# Predictions of a model fitted to DFT (not first-principles results)

We ran ML-RPBE on triclinic Be3Al4O9(010) surface (space group P-1) and found that its adsorption energy of N by RPBE is 2.3 eV. When triclinic C6H11Cl5OZr (space group P-1) is calculated with ML-r2SCAN+rVV10, the energy of formation is -0.7 eV/atom. When tetragonal Mn2CuGe(110) surface (space group P4/mmm) is calculated with ML-DFT-r2SCAN, the adsorption energy of O by r2SCAN is -0.5 eV. When hexagonal Cs2LiC6N9(10-10) surface (space group P63/m) (from the bulk band edges) is calculated with ML-DFT-HSE06, the ionization energy is 6.6 eV. When tetragonal La2Ni4PtAs3 (space group P-4m2) is calculated with ML-DFT-HSE06, the estimated band gap is 0.0 eV. We ran ML-DFT-r2SCAN on Sr4Rh2Zn3 (space group C2/m) and found that its bulk modulus is 33 GPa. When monoclinic Hf3(PO4)2·H2O (space group P21/c) is calculated with ML-DFT-HSE06, the estimated band gap is 4.3 eV. When Mo2Sn3Si (space group P63/mmc) is calculated with ML-DFT-r2SCAN, the plasma frequency is 3.2 eV.